ML-DFT (r2SCAN) predicts that In solute in Ni at 700 K has a free energy change per solute atom on segregation from the bulk to grain boundaries of -0.73 eV.

ML-r2SCAN+rVV10 predicts that MnTaS4 (P2/m) has a rigidity modulus of 23.3 GPa.

ML-r2SCAN with HSE06 band edges predicts that HfSi2/CdZnTe2(110) (remark: this method failed a lab check) has a Schottky barrier height for electrons of 0.57 eV.

ML-r2SCAN+rVV10 with HSE06 band edges predicts that Sm on Ag's site in HoAgS2 (P3m1) (in the growth that favours it most) (remark: further charges may be stable) has a defect formation energy E^f for a mid-gap Fermi level of 2.33 eV.

ML-r2SCAN+rVV10 predicts that Ge3Sb3H7N8Cl10 (P-1, no. 2) has an electron effective mass of 1.16 m0.

ML-hybrid DFT (HSE06) gives Sc2NpCa2Se2O11 (P21/c, no. 14) an ε_inf of 3.87.

ML-r2SCAN+U gives ZrTi2O5 (C2/m) a rigidity modulus of 69 GPa.

ML-r2SCAN+rVV10 with HSE06 band edges gives a film of SnO2(100) on CaSc2O4(001), fit 2 a hole barrier from SnO2 into CaSc2O4 of -0.96 eV.

ML-BEEF-vdW, on RPBE's structures gives the AlCo2 (11-20) surface (P-3m1, no. 164) a ΔE_ads of H* (DFT, BEEF-vdW) of -0.55 eV.

ML-DD-RSH-CAM with spin-orbit coupling predicts that HgAlSbTe (Pmn21) has a predicted E_gap of 0.97 eV.

ML-DFT (r2SCAN) gives a neutral P vacancy (V_P) in Rh4YP4 (P42/nmc, no. 137) (P-rich) a ΔEf of 1.41 eV.

ML-DFT (r2SCAN) gives the (111) surface of TaOI2 (C2/m) a valence band maximum below the vacuum level of 5.41 eV.

ML-DFT (r2SCAN) predicts that Pb3Li14Rb2O14 (Immm, no. 71) has a hole effective mass mh* of 3.6 m0.

ML-r2SCAN with HSE06 band edges predicts that LuB2/GaN(000-1) (remark: this method failed a lab check) has a Schottky barrier height for electrons of -0.40 eV.

ML-DFT (r2SCAN) gives LaGeIn (C2/m, no. 12) an unscreened plasma frequency of 2.05 eV.

ML-hybrid DFT (HSE06) predicts that Al5CaBS10 (Ama2, no. 40) has a predicted E_gap of 4.07 eV.